BiLaS3 (P1)
functional: ML-r²SCAN+rVV10
atomisation energy per atom: 4.63 eV atom⁻¹

Zr3NbRu2 (P4/mmm)
functional: ML-r2SCAN
atomisation energy per atom: 6.50 eV atom⁻¹

V4Tl8N19 (Imma)
functional: ML-r2SCAN
atomisation energy per atom: 4.07 eV atom⁻¹

AgSr4SiN2 (Amm2)
functional: ML-r2SCAN
atomisation energy per atom: 3.64 eV atom⁻¹